The numbers that follow are not calculations or measurements: all are machine-learned estimates of what the specified method would give. Some random noise has been added.

Applied to Be substituting for Si directly beside an interstitial Ti atom in Si (Fd-3m), surrogate HSE06 gives the neutral-state binding energy as 2.5 eV.
The surrogate HSE06 number for the defect-defect binding energy of Si with Zn occupying one Si site sitting right next to a single Mo interstitial (remark: all defects neutral) is about 2.37 eV.
Note that the surrogate HSE06 neutral-pair binding energy for silicon containing the Fe_i defect and the Pd interstitial as nearest neighbours is about 1.1 eV.
For a complex of In at a site normally held by Si and Fe at a site normally held by Si at nearest-neighbour separation in SiGe, the binding energy (cost of moving the two defects far apart, all species neutral) at the surrogate HSE06 level of theory is about 0.4 eV.
Estimated pairwise binding energy for the Ca_Ge substitutional defect with As on the Si sublattice as its nearest neighbour in SiGe (F-43m) (remark: all defects neutral) (surrogate HSE06): about 2.0 eV.
The surrogate HSE06 value of the interstitial detachment energy (cost of moving the added interstitial far from the cluster, all species neutral) for the defect in germanium made by adding interstitial C to the dopant-decorated vacancy Ga4V is 4.8 eV.
With surrogate HSE06, the binding energy (drop in energy from two distant neutral defects to one neutral pair) for Si containing an extra Mo atom between lattice sites and an extra W atom between lattice sites as nearest neighbours is 1.1 eV.
